Estimated by a model fitted to DFT

Q: What does ML-predicted HSE06 give for Hf-site W paired with an interstitial vanadium atom in o-hafnium dioxide (Pca2_1, no. 29)?
A: The binding energy (positive if they attract) (W_Hf(+2) + vanadium_i(+2) → W_Hf–vanadium_i(+4)) is -0.31 eV.